{"compound": "Al(110)/SnO monolayer", "method": "ML-r2SCAN+rVV10 with HSE06 band edges", "remark": "this method failed a lab check", "electron barrier [eV]": 1.6}
{"compound": "ReSi on diamond(110)", "method": "ML-r2SCAN with HSE06 band edges", "remark": "this method failed a lab check", "electron barrier [eV]": 4.5}